Estimates from a network trained on simulations for real and hypothetical materials

We ran ML-DFT-r2SCAN on Tb2RhIr (Fm-3m) and found that its vF,rms is 5.62 ×10⁵ m/s. When WRu2B (Cmcm, No. 63) is calculated with ML-DFT-r2SCAN, the vF,rms is 3.84 ×10⁵ m/s. When Sr8CuNi3Sn24Ge8 (Cmmm, No. 65) is calculated with ML-DFT-r2SCAN, the vF,rms is 5.27 ×10⁵ m/s. When Ta5FeCoAgMo4 (P4/mmm, No. 123) is calculated with ML-DFT-r2SCAN, the vF,rms is 3.73 ×10⁵ m/s.